Wherever a method is named below, the value is a machine-learned estimate of what it would give, not a calculation or measurement. Some random noise has been added.

Turning to a pair of adjacent defects in La2O3 (P-3m1) comprising a single Br atom replacing O and the O monovacancy, the surrogate HSE06 binding energy (cost of moving the two defects far apart, all species neutral) amounts to about 0.5 eV.
Based on surrogate HSE06, the neutral complex binding energy for a vacancy on the Mo sublattice directly beside the Ta_Mo substitutional defect in monolayer MoS2 is estimated at 0.5 eV.
The surrogate HSE06 number for the pairwise binding energy of a defect pair in rock-salt MgO with an extra Na atom between lattice sites next to one Te atom in place of a host O atom (remark: all defects neutral) is about 0.80 eV.
With exchange and correlation described by surrogate HSE06, the pair binding energy for Zn at a site normally held by Mo paired with one H atom in place of a host Se atom at nearest-neighbour distance in monolayer MoSe2 (remark: all defects neutral) is 1.64 eV.
Checked the surrogate HSE06 defect-pair binding energy (all species neutral, positive for attraction) for one Zr atom in an interstitial position with substitutional W on the Si site as its nearest neighbour in SiGe (F-43m) and got 2.6 eV.
Note on the nearest-neighbour configuration of an interstitial Pt atom and an extra Au atom between lattice sites in zinc-blende CdTe: pair binding energy (energy of the isolated neutral defects minus that of the neutral pair) with surrogate HSE06 is about 1.5 eV.
System: Ru(0001) deposited over 0.80 ML of H on SnO2(110) (rutile structure) (remark: this method failed a lab check: a work of adhesion's change between two substrates); functional: surrogate r2SCAN+rVV10; work of separation (relaxed, with the impurity staying on whichever surface gives the lower energy): 1.11 J/m2.
